Approximate values: calculated results with some random noise added.

The hole barrier obtained with approximate r2SCAN+rVV10 with HSE06 band edges for Bi2GeO5 (110) with a Hf5Ge3 (10-10) overlayer (remark: this method failed a lab check: a barrier's change between two metals on one substrate) is about 3.28 eV.
The value we adopt for the approximate hybrid DFT (HSE06) metastable transition level above valence band (+2/+1) of B on Si's site next to Si on Hf's site in HfSiO4 (I41/amd) (remark: the host may rearrange around B_Si–Si_Hf(+2)) is 0.63 eV.
The value we adopt for the approximate DFT (r2SCAN) lowest energy found relative to the nearest pair (charge -2, 4.0 Å apart) of a Sc–N defect pair (Sc_Hf–N_O) in ferroelectric orthorhombic HfO2 is -0.45 eV.
For Nb migration by the vacancy mechanism in Ta (Im-3m, bcc, on Ta's site, paired with a vacancy of Ta), the top of the highest hop in which the guest moves expected from approximate DFT (r2SCAN) is 0.33 eV.
Checked the approximate DFT (r2SCAN) lowest energy found relative to the nearest pair (charge +2, 2.95 Å apart) for a Sn–S defect pair (Sn_C–S_C) in diamond (C) and got about -1.17 eV.
The segregation energy from the bulk obtained with approximate r2SCAN (VASP, relaxed) for substitutional Ga on Ge site 5 of plane 5, with 3 Ge and 1 Si nearest neighbors, in wide sample 3 of an amorphous Ti0.50(Si,Ge)0.50 contact to Si0.5Ge0.5 is about -0.46 eV.
For MoTe2 on phosphorene, we find the approximate r2SCAN+rVV10 with HSE06 band edges electron barrier from the lower sheet into the upper to be -0.02 eV.
If you need the hole barrier from the first layer into the second for Al0.125Ga0.875As0.4375Sb0.5625/In0.25Ga0.75As0.6875Sb0.3125 on InP(001), approximate HSE06 with spin–orbit coupling gives 0.12 eV.
The approximate DFT (r2SCAN) activation energy of diffusion for W migration by the vacancy mechanism in Nb (Im-3m, bcc, on Nb's site, paired with a vacancy of Nb) is 3.65 eV.
Based on approximate DFT (r2SCAN), the segregation energy (from the interior of Si) for the Ge/Si(001) heterojunction with Pb on an interfacial Ge or Si site (1.69×10¹⁴ per cm²) is estimated at -0.08 eV.
